Predictions of a model fitted to DFT for real and hypothetical materials:

With ML-r2SCAN+D3, we obtain for amorphous Ga–Sb–S (17 at.% Ga, 7 at.% Sb and 76 at.% S) (remark: a learned potential made the glass) an energy of formation per atom of -0.2 eV atom⁻¹.

With ML-r2SCAN, we obtain for amorphous Sb94Mg6 oxide (remark: a learned potential made the glass) an energy of formation per atom of -1.8 eV atom⁻¹.

Calculations on amorphous Ga–Ge–S (8 at.% Ga, 10 at.% Ge and 82 at.% S) with ML-r2SCAN+D3 (remark: a learned potential made the glass) yield an energy of formation per atom of -0.1 eV atom⁻¹.

Calculations on amorphous Sb90Mo10 oxide with ML-r2SCAN (remark: a learned potential made the glass) yield an energy of formation per atom of -1.8 eV atom⁻¹.

Calculations on amorphous Si47Mg46Ti7 oxide with ML-r2SCAN (remark: a learned potential made the glass) yield an energy of formation per atom of -2.9 eV atom⁻¹.

With ML-r2SCAN+D3, we obtain for amorphous Ga–Se–S (41 at.% Ga, 36 at.% Se and 23 at.% S) (remark: a learned potential made the glass) an energy of formation per atom of -0.6 eV atom⁻¹.

Calculations on amorphous Ge30Si15Ga9S38Se8 with ML-r2SCAN+D3 (remark: a learned potential made the glass) yield an energy of formation per atom of -0.3 eV atom⁻¹.

Calculations on amorphous As40Se60 with ML-r2SCAN+D3 (remark: a learned potential made the glass) yield an energy of formation per atom of 0.0 eV atom⁻¹.